| formula | space group | case | functional | remark | result |
|---|---|---|---|---|---|
| CdCN₂(01-12) (R-3m) on BN(0001) (P6₃/mmc) | - | - | ML-r2SCAN+rVV10 with HSE06 band edges | - | valence offset (film less substrate) 1.17 eV |
| ZnTe(110) (F-43m) on Sb₂TeSe₂(0001) (R3m) | - | - | ML-r2SCAN+rVV10 with HSE06 band edges | - | valence offset (film less substrate) -0.23 eV |
| Pnma NiSi(011) on P42/nmc ZrO2(100) | - | - | ML-r2SCAN+rVV10 with HSE06 band edges | this method failed a lab check | electron barrier 1.21 eV |
| trigonal Pd₃AuSn₂(0001) slab | P-3m1 | - | ML-r2SCAN | - | surface energy 0.82 J/m² |
| rhombohedral magnesium orthotellurate (Mg₃TeO₆) | R-3 | N(O) center | ML-r2SCAN with HSE06 band edges | further charges may be stable | transition level above valence band (0/-1) 2.76 eV |
| orthorhombic W₃Mo₂O₁₅(001) slab | Pnma | from the bulk band edges | ML-HSE06 | - | ionization potential 9.16 eV |
| rhombohedral In₃Hf₄O₁₂ | R3 | - | ML-r2SCAN | without LO-TO splitting | top optical phonon 731 cm⁻¹ |
| cubic Ga₄PbS₄ | Pa-3 | - | ML-HSEsol | - | static permittivity 11.4 |
| Pb(111) deposited on diamond-type C(001) | - | - | ML-r2SCAN+rVV10 | this method failed a lab check | work of separation 1.68 J/m² |
| antiperovskite Mg₃PN(110) slab | - | - | ML-r2SCAN+rVV10 | - | ionization potential 3.13 eV |
| β-In₀.₅Ga₁.₅O₃/β-Ga₂O₃ interface, strained to β-Ga₂O₃ (001) | - | - | an ML model of a dielectric-dependent hybrid with spin–orbit coupling | this method failed a lab check | electron barrier from the first layer into the second 0.34 eV |
| monoclinic yttrium niobate (YNbO₄) | P2/c | - | ML-r2SCAN+rVV10 | - | estimated band gap 3.86 eV |
| orthorhombic Zr₆MnFe | Amm2 | V(Zr)⁰ center, Zr-rich | ML-r2SCAN | - | defect formation energy 2.25 eV |
| Hf₅Sn₃/InGaAs₂(110) stack | - | - | ML-r2SCAN with HSE06 band edges | this method failed a lab check | electron barrier -0.14 eV |
| Cr2Pd9Pt | I4/m | (121) surface | ML-r2SCAN | - | adsorption energy of O by r2SCAN -0.13 eV |
| monoclinic N₂HfS₄ | C2/m | temperature: 300 K | ML-r2SCAN | - | isotopically pure lattice thermal conductivity 3.7 W/(m K) |